Surrogate-model predictions

Compound	Method	Remark	Ideal work of separation (W_sep) [J m⁻²]
P-3m1 Ta2C(01-11) on P63/mmc NbSe2(0001)	ML-predicted r²SCAN+rVV10	-	2
TiO (20-1) grown on NiAl (110)	ML-predicted r²SCAN+rVV10	-	2.4
NbAs (101) grown on BaSe (100)	ML-predicted r²SCAN+rVV10	this method failed a lab check: work of separation	0.8
P63/mmc Zr3Al3C5(0001) on P63mc MoN(11-20)	ML-predicted r²SCAN+rVV10	-	3.4
hexagonal C (0001) grown on PrOI (001)	ML-predicted r²SCAN+rVV10	this method failed a lab check: work of separation	0.2
cubic La (100) grown on MgSc2S4 (100)	ML-predicted r²SCAN+rVV10	this method failed a lab check: work of separation	2.1
InAs (110) grown on RbI (110)	ML-predicted r²SCAN+rVV10	-	0.3
SnTe (111) grown on BeO (10-10)	ML-predicted r²SCAN+rVV10	-	0.3
I41md NbAs(101) on P21/c Pt5Se4(001)	ML-predicted r²SCAN+rVV10	-	1.6
Im-3m Fe(111) on P6222 NbGe2(10-10)	ML-predicted r²SCAN+rVV10	-	3.8
Tc (10-10) grown on AlInN2 (110) [wurtzite (10-10)]	ML-predicted r²SCAN+rVV10	this method failed a lab check: work of separation	2.7
Im-3m Cs(110) on I4/mmm Hf3Te2(001)	ML-predicted r²SCAN+rVV10	-	0.6